Machine-learning estimates, not calculations

Pm-3m YPt3(100) on I4/mmm Ba2ZrO4(001); surrogate r2SCAN+rVV10 (remark: this method failed a lab check: work of separation); separation work: 1.95 J m⁻²
Ni(111)/PtCoO$_{2}$(0001) interface; surrogate r2SCAN+rVV10; separation work: 5.63 J m⁻²
Cu(110)/ZrSiS(001) interface; surrogate r2SCAN+rVV10; separation work: 1.47 J m⁻²
Pd$_{2}$Ge(10-10)/LaVO$_{4}$(001) interface; surrogate r2SCAN+rVV10 (remark: this method failed a lab check: work of separation); separation work: 0.9 J m⁻²
BaSb$_{2}$O$_{6}$(10-12)/CaCN$_{2}$(01-12) interface; surrogate r2SCAN+rVV10; separation work: 0.97 J m⁻²
LaMg$_{3}$(111)/Ge(111) interface; surrogate r2SCAN+rVV10 (remark: this method failed a lab check: work of separation); separation work: 2.3 J m⁻²
AlB2-type YSi$_{2}$(11-20)/BAs(111)A interface; surrogate r2SCAN+rVV10 (remark: this method failed a lab check: work of separation); separation work: 1.48 J m⁻²
ZrN(100)/Co$_{2}$FeAl(100) interface; surrogate r2SCAN+rVV10; separation work: 2.84 J m⁻²
Cu$_{2}$SiS$_{3}$(010)/KI(110) interface; surrogate r2SCAN+rVV10; separation work: 0.41 J m⁻²
Pm-3m NdHg(111) on Pm-3m MgAg(100); surrogate r2SCAN+rVV10; separation work: 1.73 J m⁻²
Ti(0001)/MgAl$_{2}$Se$_{4}$(0001) interface; surrogate r2SCAN+rVV10 (remark: this method failed a lab check: work of separation); separation work: 0.95 J m⁻²
P4/mmm Sr2Nb5O9(001) on Fm-3m CaF2(110); surrogate r2SCAN+rVV10 (remark: this method failed a lab check: work of separation); separation work: 1.16 J m⁻²
Sc(0001)/B-terminated ScB$_{2}$(0001) stack; surrogate r2SCAN+rVV10 (remark: this method has passed no lab check, and failed one on pairs that react); ideal work of separation (W$_{sep}$): 7.32 J m⁻²
MnPS$_{3}$(001)/BAs(111)B interface; surrogate r2SCAN+rVV10; separation work: 0.36 J m⁻²
CoPt(100)/Y$_{5}$Ge$_{3}$(10-10) interface; surrogate r2SCAN+rVV10; separation work: 3.67 J m⁻²
CsCl(110)/RbHoS$_{2}$(10-14) interface; surrogate r2SCAN+rVV10; separation work: 0.4 J m⁻²